Estimated by a model fitted to DFT

monoclinic HfO2, F_i-Li_i complex | ML-HSE06 hybrid DFT | pairing energy (energy released on pairing) for (F_i–Li_i)[−2] formed from F_i[−1] + Li_i[−1] 0.16 eV